# A fitted model's guesses for possibly hypothetical materials (not simulated directly)

- non-crystalline Y₀.₅₄Si₀.₃₈Al₀.₀₈O₁.₆₉: ML-r2SCAN (remark: a learned potential made the glass) predicted band gap (tail states included) 4.6 eV
- MgO(100)/CdTe(110) heterojunction: ML-r2SCAN+rVV10 with HSE06 band edges band offset VBM(film) − VBM(substrate) -1.1 eV
- Mg₃RhTi₂In₃ (space group Pmm2): ML-r2SCAN shear elastic modulus 36 GPa
- Eu₂TaTlHgAu₃ (space group R3̄m): ML-PBEsol shear elastic modulus 23 GPa
- Na2TiSi2O7 (space group P-1), (1-10) surface: ML-r2SCAN ionisation energy 6.1 eV
- BaPb(BO₃)₂ (space group R3̄): ML-HSE06 predicted energy band gap 3.6 eV
- As₂O₅ (space group C2/m): ML-r2SCAN r2SCAN-calculated ε_inf 3.4
- LiSmMo2O8 (space group I-4), (112) surface, from the bulk band edges: ML-HSE06 (remark: 4f levels left out) ionisation energy 8.7 eV
- Be2CdSe3 (space group Cc): ML-r2SCAN+rVV10 conduction-band effective mass 0.3 m0
- β-AlₓIn₁₋ₓGaO₃ (x = 0.75)/β-(AlₓIn₁₋ₓ)₂O₃ (x = 0.75) on a (001) β-Al₀.₇₅Ga₁.₂₅O₃ substrate: an ML model of a dielectric-dependent hybrid with spin–orbit coupling (remark: this method failed a lab check) band offset VBM(first layer) − VBM(second layer) 0.2 eV
- a-SiO₂/AcO_x/a-HfO₂ (10.9×10¹⁴ Ac atoms/cm² in the interlayer): ML-r2SCAN (remark: a learned potential made the glass; this method failed a lab check; the HfO2 is largely crystalline) Vt shift -0.60 V
- Na₂CaTaRuF₁₂ (space group P3̄1m), neutral F vacancy (V_F), in the fluorine-rich limit: ML-r2SCAN formation enthalpy 4.7 eV